Values estimated by a neural network for possibly hypothetical materials (not calculations):

compound & symmetry & method & result \\
\hline
BaIr2P2 & C2/c, No. 15 & ML-DFT (r2SCAN) & DOS at the Fermi level 0.268 per eV per atom \\
NiFe2S3(PO4)6 & Cm, No. 8 & ML-r2SCAN+U & C66 29.7 GPa \\
V2Bi7Mo7O27 & Pmmn, No. 59 & ML-r2SCAN+U shifted to the HSE06 gap & ideal solar conversion efficiency of a 0.5 micron thick PV cell without phonon-assisted absorption 20.3 % \\
Cs4InSbBr12 & P4/mmm, No. 123 & ML-r2SCAN + SOC & CB spin splitting 0.0 meV \\
VMn3Ir4 & P-4m2, No. 115 & ML-DFT (r2SCAN) & spin polarisation at the Fermi level 9 % \\
Al2Ga2Sn2W3 & Pmn21, No. 31 & ML-DFT (r2SCAN) & spectral position of the reflectivity minimum 519 nm \\
Cs3Ni4In4 & I-43m & ML-DFT (r2SCAN) & visible light transmission (VLT) through a 10 nm film 36.3 % \\
Zr3Ge(100) covered by Ti3O(0001) & - & ML-r2SCAN+rVV10 & contact potential difference (CPD) 1.03 eV \\